Machine-learning estimates, not calculations

Pbca HfO2(010) on Pna21 CdP2(010) / ML-r2SCAN+rVV10 / work of separation W$_{sep}$: 0.71 J/m^2
orthorhombic SrSn(001) on top of orthorhombic ScGe(001) / ML-r2SCAN+rVV10 / work of separation W$_{sep}$: 1.04 J/m^2
hexagonal Dy(0001) on top of ζ-Fe2N-type W$_2$C(010) / ML-r2SCAN+rVV10 / work of separation W$_{sep}$: 4.3 J/m^2
ζ-Fe2N-type W$_2$C(101) on top of hexagonal GaS(0001) / ML-r2SCAN+rVV10 (remark: this method failed a lab check: work of separation) / work of separation W$_{sep}$: 1.18 J/m^2
TiSi$_2$(001) (Fddd) on top of hexagonal Ta$_2$AlC(0001) / ML-r2SCAN+rVV10 / work of separation W$_{sep}$: 4.84 J/m^2
orthorhombic Pd$_3$B(010) on top of L12 ScRh$_3$(111) / ML-r2SCAN+rVV10 / work of separation W$_{sep}$: 3.19 J/m^2
CrSi2-type TaGe$_2$(10$\bar{1}$1) on top of rhombohedral KYS$_2$(0001) / ML-r2SCAN+rVV10 (remark: this method failed a lab check: work of separation) / work of separation W$_{sep}$: 0.35 J/m^2
tetragonal VNi$_3$(101) on top of hexagonal Co(0001) / ML-r2SCAN+rVV10 / work of separation W$_{sep}$: 5 J/m^2
cubic Laves phase YRh$_2$(110) on top of spinel MgSc$_2$S$_4$(110) / ML-r2SCAN+rVV10 (remark: this method failed a lab check: work of separation) / work of separation W$_{sep}$: 2.2 J/m^2
delafossite PtCoO$_2$(0001) on top of tetragonal AlInP$_2$(001) [zincblende (100)] / ML-r2SCAN+rVV10 (remark: this method failed a lab check: work of separation) / work of separation W$_{sep}$: 3.51 J/m^2
rhombohedral CaCN$_2$(01$\bar{1}$2) on top of cubic InSb(110) / ML-r2SCAN+rVV10 / work of separation W$_{sep}$: 0.32 J/m^2
P63/mmc Ru(10-11) on Pnma SrCO3(101) / ML-r2SCAN+rVV10 (remark: this method failed a lab check: work of separation) / work of separation W$_{sep}$: 0.76 J/m^2
Hf(0001) on Si-ended CoSi(111) (FeSi structure) / ML-r2SCAN+rVV10 (remark: this method has passed no lab check, and failed one on pairs that react) / work of separation W$_{sep}$: 4.57 J/m^2
tetragonal BaS$_3$(001) on top of tetragonal Ba$_2$HfS$_4$(001) / ML-r2SCAN+rVV10 / work of separation W$_{sep}$: 0.36 J/m^2
cubic SrO(100) on top of orthorhombic AgCuS(010) / ML-r2SCAN+rVV10 / work of separation W$_{sep}$: 0.38 J/m^2
R3m MoS2(0001) on P63/mmc InGaO3(0001) / ML-r2SCAN+rVV10 / work of separation W$_{sep}$: 0.29 J/m^2
tetragonal Ta$_5$Ge$_3$(110) on top of hexagonal Zn(10$\bar{1}$0) / ML-r2SCAN+rVV10 / work of separation W$_{sep}$: 3.19 J/m^2
tetragonal TiAl(001) on top of orthorhombic FeP$_2$(001) / ML-r2SCAN+rVV10 (remark: this method failed a lab check: work of separation) / work of separation W$_{sep}$: 4.85 J/m^2
Hf(0001) bonded to SiO$_2$(111) (α-cristobalite structure) / ML-r2SCAN+rVV10 (remark: this method failed a lab check: a work of adhesion's change between two substrates) / work of separation W$_{sep}$: 2.16 J/m^2
hexagonal Sm(0001)/cubic Rb₂PtCl₆(111) / ML-r2SCAN+rVV10 (remark: this method failed a lab check: work of separation) / work of separation W$_{sep}$: 2.03 J/m^2
P42/mnm TaO2(110) on I222 Ag2BaSnSe4(010) / ML-r2SCAN+rVV10 (remark: this method failed a lab check: work of separation) / work of separation W$_{sep}$: 1.31 J/m^2
Pm-3m TmIn3(100) on P213 CoSi(111) / ML-r2SCAN+rVV10 / work of separation W$_{sep}$: 3.08 J/m^2
P6/mmm TaB2(10-11) on I-42d AgInSe2(110) / ML-r2SCAN+rVV10 (remark: this method failed a lab check: work of separation) / work of separation W$_{sep}$: 1.14 J/m^2
P-3m1 NiTe2(0001) on Cmcm HfTe5(010) / ML-r2SCAN+rVV10 / work of separation W$_{sep}$: 0.28 J/m^2